Surrogate-model predictions

baddeleyite-type HfO2, interstitial Li atom and Hf at an interstitial site side by side by ML-estimated HSE06 -> binding energy for all-neutral constituents 0.94 eV